Learned estimates of DFT results for known or invented materials (not first-principles results)

Q: What does ML-r²SCAN give for Ti₃Sb on top of a-SiO₂ (remark: a learned potential made the glass; this method failed a lab check)?
A: The effective workfunction Φ_eff is 4.0 eV.

Q: What does ML-r²SCAN with HSE06's shift give for glassy Sn₂₅.₂Ge₅.₆W₂O₆₇.₃ (remark: a learned potential made the glass; this method failed a lab check)?
A: The estimated Tauc band gap is 2.7 eV.

Task: estimate the ML-r²SCAN+rVV10 with HSE06 band edges result for a P6₃/mmc AlTi₄N₃ (0001) contact to R3̄ SbI₃ (101̄1) (remark: this method failed a lab check).
Answer: n-type barrier height 0.7 eV

Q: What does ML-r²SCAN+rVV10 give for the (121) surface of Cs2Zn3Te2S2 [Ima2]?
A: The γ_surf is 0.4 J/m².

Q: What does ML-r²SCAN with HSE06 band edges give for the InAlAs₂ (001)/Nb₃In interface (remark: this method failed a lab check)?
A: The n-type barrier height is 0.5 eV.

Task: estimate the ML-r²SCAN+U and HSE06 result for Sr3Mn10V2Cu3O23 [P21].
Answer: high-frequency relative permittivity 4.9

Q: What does ML-r²SCAN give for Al₆Ca₅Ge₅In₄N₂₀ [P2₁]?
A: The high-frequency relative permittivity is 5.1.

Q: What does ML-r²SCAN+rVV10 with HSE06 band edges give for a film of I4/mmm KrF₂ (101) on Fm3̄m SrS (100)?
A: The barrier height for holes going from KrF₂ to SrS is -2.3 eV.